tetragonal Sc2CuPt9 in P4/mmm
functional: ML-DFT-r2SCAN
formation energy: -0.77 eV/atom

tetragonal K14Be7Sn10Se7S28 in I-4
functional: ML-r2SCAN+rVV10
remark: without LO-TO splitting
highest zone-center phonon frequency: 591 cm-1